{"formula": "InNpSe₂(100) surface", "sg": "Fd-3m, #227", "xc": "ML-r2SCAN+rVV10", "E_vac − E_VBM [eV]": 3.90}
{"formula": "CdNb₂O₆ (cadmium metaniobate)", "sg": "Pbcn, #60", "case": "(131) surface", "xc": "ML-r²SCAN", "E_vac − E_VBM [eV]": 7.41}
{"formula": "La2TiO5", "sg": "C2/c", "case": "(001) surface", "xc": "ML-r²SCAN", "E_vac − E_VBM [eV]": 5.30}
{"formula": "C₇H₁₀O₆(001) surface", "sg": "P2₁, #4", "xc": "ML-r2SCAN+rVV10", "E_vac − E_VBM [eV]": 6.19}
{"formula": "Li₂S (lithium sulfide)", "sg": "P-3m1, #164", "case": "(21-30) surface", "xc": "ML-r²SCAN", "E_vac − E_VBM [eV]": 5.07}
{"formula": "INaO₆Ti₂(110) surface", "sg": "P2/c, #13", "xc": "ML-r²SCAN", "E_vac − E_VBM [eV]": 6.20}
{"formula": "FeMoO₁₂Si₄(0001) surface", "sg": "R3m, #160", "xc": "ML-r2SCAN+rVV10", "E_vac − E_VBM [eV]": 5.97}
{"formula": "SiSe2", "sg": "Ibam", "case": "(010) surface", "xc": "ML-r2SCAN+rVV10", "E_vac − E_VBM [eV]": 5.99}